Machine-learning estimates, not calculations

With estimated r2SCAN+rVV10, we obtain for the B13C2(0001)/GdScO3(110) interface (remark: this method failed a lab check: work of separation) a work of separation per unit area of 2.92 J m-2.
Calculations on the SrHg(111)/Ag(111) interface with estimated r2SCAN+rVV10 yield a work of separation per unit area of 1.54 J m-2.
Calculations on the Ni3S2(10-11)/Cr3C2(100) interface with estimated r2SCAN+rVV10 yield a work of separation per unit area of 3.26 J m-2.
Calculations on P63mc BeO(10-10) on Pa-3 RuTe2(111) with estimated r2SCAN+rVV10 yield a work of separation per unit area of 0.38 J m-2.
With estimated r2SCAN+rVV10, we obtain for the TiSb2(101)/ErSb(100) interface a work of separation per unit area of 1.04 J m-2.
With estimated r2SCAN+rVV10, we obtain for the Cr3C2(100)/Ta2GaC(0001) interface a work of separation per unit area of 5.44 J m-2.
With estimated r2SCAN+rVV10, we obtain for Pnnm Pd2B(010) on Fddd TiSi2(111) a work of separation per unit area of 2.76 J m-2.
Calculations on the Li2S(110)/BaSrTi2O6(100) [perovskite (110)] interface with estimated r2SCAN+rVV10 yield a work of separation per unit area of 0.85 J m-2.
Calculations on Ce(001) in contact with rhombohedral perovskite-type LaAlO3(10−10) with estimated r2SCAN+rVV10 (remark: this method failed a lab check: a work of adhesion's change between two substrates) yield an interface separation energy of 1.55 J m-2.
With estimated r2SCAN+rVV10, we obtain for the Pt2Si3(10-10)/LiF(100) interface (remark: this method failed a lab check: work of separation) a work of separation per unit area of 0.36 J m-2.
With estimated r2SCAN+rVV10, we obtain for the Au(111)/Cs2GeF6(111) interface (remark: this method failed a lab check: work of separation) a work of separation per unit area of 0.27 J m-2.
Calculations on P63/mmc K3Sb(10-10) on F-43m LiAlGe(110) with estimated r2SCAN+rVV10 yield a work of separation per unit area of 0.42 J m-2.